Formula  Symmetry  Functional  Result
cubic As1 Ba2 Br1  Fd-3m  ML-r2SCAN+rVV10  cell volume per atom 39 A^3/atom
RbPO2N2H4  P43212  ML-r2SCAN  mass per unit volume 2.5 g cm⁻³